ZnGa2O4 (space group C2)
functional: ML-r2SCAN meta-GGA
ε_elec from r2SCAN: 3.66

tetragonal Ba2NiSi2O7 (space group P-421m)
functional: ML-HSE06 hybrid DFT
ion-clamped dielectric constant: 2.87

monoclinic Dy14O20(SO4) (space group Cm)
functional: ML-HSE06 hybrid DFT
ion-clamped dielectric constant: 3.55

rhombohedral Ca4PdO6 (space group R-3c)
functional: ML-r2SCAN meta-GGA
ion-clamped dielectric constant: 4.72

hexagonal LaTa3O6 (space group P6322)
functional: ML-r2SCANh
ion-clamped dielectric constant: 7.31

SrCaSn2P4 (space group I-4)
functional: ML-r2SCAN meta-GGA
ion-clamped dielectric constant: 8.7

trigonal Ba2MgIrO6 (space group P-3m1)
functional: ML-HSE06 hybrid DFT
ion-clamped dielectric constant: 4.90

triclinic V7FeSb3ClO25 (space group P-1)
functional: ML-HSE06 hybrid DFT
ion-clamped dielectric constant: 4.03

orthorhombic LaMnTlO5 (space group Pbam)
functional: ML-r2SCAN+U and HSE06
ion-clamped dielectric constant: 5.49

orthorhombic Ba4N2Se (space group Cmcm)
functional: ML-r2SCAN meta-GGA
ion-clamped dielectric constant: 7.00

monoclinic BaSnS3 (space group C2/c)
functional: ML-r2SCAN meta-GGA
ion-clamped dielectric constant: 5.62

monoclinic Cs2PbZn2S4 (space group C2/m)
functional: ML-r2SCAN meta-GGA
ε_elec from r2SCAN: 5.24